Estimates, from a fitted model

For each compound: ML-estimated refraction index; ML-estimated thermal conductivity [W/(m K)]
SiH8N2Cl6 | 1.60 1.04
HoSb0.03N0.97 | 3.04 6.8
tetragonal Rb2CaH4Cl4O2 (P42/mnm) | 1.55 0.77
cubic thallium hexafluorogermanate (Tl2GeF6) (Fm-3m) | 1.60 1.05
Mg6Cd3As2Se12 | 2.55 1.02
SrS4CoGa | 2.29 1.85
Fe2SeF4 | 1.74 1.78
HoAsF8 | 1.36 1.65
CoH4Cl3C | 1.69 1.76